# Values estimated by a neural network for known or invented materials (not simulated directly)

ML-r2SCAN predicts that LuGaCu<sub>3</sub>Sn<sub>4</sub> (Fmmm, #69) has a predicted band gap of 0.0 eV.
an ML model of the study of adsorption in HSE06 (starting from r2SCAN's structures) gives a (110)-oriented surface of NiV<sub>3</sub> (Fm-3m, #225) a ΔE_H* (HSE06) of -1.1 eV.
ML-HSE06+D3 predicts that Gd2Dy2Se3O3 (Pnma) (remark: 4f levels left out) has a predicted band gap of 2.7 eV.
ML-HSE06 predicts that orthorhombic perovskite terbium orthoferrite has an electronic contribution to the dielectric constant of 5.0.